Approximate values from a learned model (not simulated directly)

KSnSbTe₃ in P2₁/m by ML-DFT (r2SCAN) => non-SOC r2SCAN band gap 0.8 eV
Mg₅ZnF₁₂ in C2/m by ML-DFT (r2SCAN) => non-SOC r2SCAN band gap 6.8 eV
Y₂Bi₄O₈Te in I4/mmm by ML-DFT (r2SCAN) => non-SOC r2SCAN band gap 0.6 eV
Sr₆La₂Ga₄O₁₅ in I4 by ML-DFT (r2SCAN) => non-SOC r2SCAN band gap 4.2 eV
Sr₃H₁₀N₁₀O in P1̄ by ML-DFT (r2SCAN) => non-SOC r2SCAN band gap 3.6 eV
Pa(SO₄)₂F in P3̄m1 by ML-DFT (r2SCAN) => non-SOC r2SCAN band gap 2.3 eV
LaAg₂BiO₂Se₂ in P4mm by ML-DFT (r2SCAN) => non-SOC r2SCAN band gap 0.8 eV
Mg₃Sn₆H₂O₂F₁₂ in P6₃/mmc by ML-DFT (r2SCAN) => non-SOC r2SCAN band gap 3.3 eV